Surrogate-model predictions

According to ML-predicted r2SCAN+rVV10, anti-ThCr2Si2-type La2BiO2(101) on cubic SrF2(111) (remark: this method failed a lab check: work of separation) has a work of separation W_sep of 0.65 J m⁻².
According to ML-predicted r2SCAN+rVV10, zinc-blende ZnTe(110) on cubic TiPtSn(110) has a work of separation W_sep of 1.8 J m⁻².